Predictions of a model fitted to DFT for possibly hypothetical materials (not calculations)

compound	space group	case	theory	result
In5Te6	R-3m	-	ML-r2SCAN+rVV10	energy of formation -0.39 eV/atom
ZrTl2TeO6	R3	-	ML-r²SCAN	mean linear thermal expansion at 300 K 9.4 ppm/K
Ba2Sc4Ga4Rh2Au3	P1	-	ML-r²SCAN	shear modulus 25.4 GPa
Ir5OsZr6	Cmmm	-	ML-r²SCAN	plasma frequency 5.31 eV
MnTe2	R3m	-	ML-HSE	estimated band gap 0.00 eV
Be4RuMn	R3m	(0001) facet	ML-r2SCAN+rVV10	work function 4.43 eV
rhombohedral Ba2BiSbO6 (11-20)/tetragonal HfSiO4 (100) heterojunction	-	-	ML-r2SCAN+rVV10 with HSE06 band edges	valence offset (film less substrate) 2.03 eV
Zn3IrBa	Imma	(110) facet	ML-r²SCAN	surface energy 0.87 J/m2